Estimates, from a fitted model

Ge1 Ho1 La1 has an ML-estimated highest zone-center phonon frequency of 170 cm⁻¹. C1 F6 K2 has an ML-estimated highest zone-center phonon frequency of 1100 cm⁻¹. Co1 O5 Sc1 Sr2 (#46) has an ML-estimated highest zone-center phonon frequency of 760 cm⁻¹. C4 N4 Na2 Pd1 (#14) has an ML-estimated highest zone-center phonon frequency of 2000 cm⁻¹.